Predictions of a model fitted to DFT for known or invented materials:

ML-r²SCAN predicts that crystalline Mo3Ca on a-ZrO2, interfacial oxygen 4.5 nm⁻² (remark: a learned potential made the glass; this method failed a lab check) has an effective work function of 3.54 eV.
ML-r²SCAN gives crystalline Ru3Hf on a-ZrO2, interfacial oxygen 7 nm⁻² (remark: a learned potential made the glass; this method failed a lab check) an effective work function of 4.47 eV.
ML-r²SCAN predicts that largely disordered MoTl on a-Al2O3 (remark: a learned potential made the glass; this method failed a lab check) has an effective work function of 3.96 eV.
ML-r²SCAN predicts that OsTi on a-HfSiO4 (remark: a learned potential made the glass; this method failed a lab check) has an effective work function of 4.05 eV.
ML-r²SCAN gives crystalline HfW on amorphous Al2O3 (remark: a learned potential made the glass; this method failed a lab check) an effective work function of 3.83 eV.
ML-r²SCAN predicts that largely disordered V3Ti on amorphous HfSiO4 (remark: a learned potential made the glass; this method failed a lab check) has an effective work function of 3.96 eV.
ML-r²SCAN gives crystalline TlC on amorphous HfO2 with 2 O/nm² between them (remark: a learned potential made the glass; this method failed a lab check) an effective work function of 4.50 eV.
ML-r²SCAN predicts that BaCd on a-ZrO2 (remark: a learned potential made the glass; this method failed a lab check) has an effective work function of 3.54 eV.
ML-r²SCAN predicts that Mo3Ni on a-HfO2 (remark: a learned potential made the glass; this method failed a lab check) has an effective work function of 3.95 eV.
ML-r²SCAN predicts that crystalline GeIr on a-Al2O3, interfacial oxygen 7 nm⁻² (remark: a learned potential made the glass; this method failed a lab check) has an effective work function of 5.60 eV.
ML-r²SCAN predicts that ZnPb on a-ZrO2 (remark: a learned potential made the glass; this method failed a lab check) has an effective work function of 4.04 eV.
ML-r²SCAN predicts that Ba3Hf on a-HfO2, interfacial oxygen 4.5 nm⁻² (remark: a learned potential made the glass; this method failed a lab check) has an effective work function of 3.25 eV.